Surrogate-model predictions

crystal & functional & remark & interfacial work of separation [J/m2] \\
\hline
film of Pm-3m SrHg(110) on P213 RuSi(110) & estimated r2SCAN+rVV10 & this method failed a lab check: work of separation & 2.21 \\
film of Pm-3m Cu3Au(100) on Fd-3m YIr2(100) & estimated r2SCAN+rVV10 & - & 3.89 \\
P63/mmc Hf2S(0001) on P3121 AlPO4(0001) & estimated r2SCAN+rVV10 & this method failed a lab check: work of separation & 2.24 \\
film of Pm-3m LaPd3(100) on Pnma Sb2Se3(101) & estimated r2SCAN+rVV10 & this method failed a lab check: work of separation & 1.85 \\
P6/mmm VB2(10-12) on P-31m BaSb2O6(11-20) & estimated r2SCAN+rVV10 & this method failed a lab check: work of separation & 3.25 \\
Fd-3m MgRh2O4(110) on Fm-3m LiI(110) & estimated r2SCAN+rVV10 & - & 1.48 \\
film of C2/m Nb2Se(001) on P63/mmc Tm(0001) & estimated r2SCAN+rVV10 & - & 2.41 \\
film of Pm-3m ZrRu(100) on P42/mnm Bi2MgO6(100) & estimated r2SCAN+rVV10 & this method failed a lab check: work of separation & 7.02 \\
film of P3121 IrGe4(0001) on R-3 CaSnO3(01-12) & estimated r2SCAN+rVV10 & this method failed a lab check: work of separation & 1.32 \\
Sc(0001) on MoN(0001) (δ-MoN structure) & estimated r2SCAN+rVV10 & this method has passed no lab check, and failed one on pairs that react & 5.32 \\
film of P63/mmc PtSn(10-10) on Fm-3m SrS(100) & estimated r2SCAN+rVV10 & this method failed a lab check: work of separation & 0.87 \\
film of P-6m2 WC(10-10) on P63mc AlN(10-10) & estimated r2SCAN+rVV10 & this method failed a lab check: work of separation & 2.16 \\